## CsSeO2Cl (P2_1/m, No. 11), H interstitial (H_{i})
an ML model of the study of a defect (r²SCAN, against HSE06's band edges, with one trapped carrier's self-interaction removed) results
remark: further charges may be stable
defect formation energy (DFE) with E_F at the center of the band gap, under defect-favoring growth conditions: 0.90 eV

## YIrGa3 (R3m, No. 160)
ML-PBEsol + spin-orbit coupling results
electrical resistivity at 300 K: 44.1 μΩ·cm